# A fitted model's guesses for materials that may not exist (not simulated directly)

Crystal, Symmetry, System, Method, Result
SeHfIrO6, Pmc21, at 300 K, ML-r2SCAN+U, κL (isotopically pure) 4.5 W/(m·K)
CoNiCaF6, Pc, at 300 kelvin, ML-r2SCAN+U, κL (isotopically pure) 3.7 W/(m·K)
ReSmCs2N4, P21/m, -, ML-r²SCAN, "isotope-pure κph at T = 300 K, averaged over directions (BTE, r2SCAN) 1.46 W/(m·K)"
Mo2FeSe4, P-1, at 300 kelvin, ML-r2SCAN+rVV10, κL (isotopically pure) 7.0 W/(m·K)